Estimates, from a fitted model

Columns: ML-estimated bulk modulus [GPa]; ML-estimated formation enthalpy [eV/atom]
Sm2Zr2S7 is 83 -2.1
CrRhF$_6$ is 39.7 -2.3
ScOs is 183 -0.46
Re$_2$Ni is 316 -0.06
Eu3Co2GeTe3O16 is 118 -2.1
Ta$_2$Ni$_4$O$_9$ is 189 -2.1
AlCCe$_2$ is 67 -0.48
tetragonal RbGdFe$_4$As$_4$ [#123] is 55 -0.52
CeMo$_3$P is 164 -0.53
Li$_{0.7}$Rb$_{0.3}$Sr$_2$Nb$_3$O$_{10}$ is 110 -3.0
La2FeH2Cl7 is 33.0 -2.0
Fe$_7$SbO$_{13}$ is 196 -1.7
AlCoPd is 168 -0.52
SrGdAl$_3$ is 55 -0.43
Sr$_2$F is 26.2 -2.0
BiH$_3$C$_7$S$_5$N is 13.5 0.16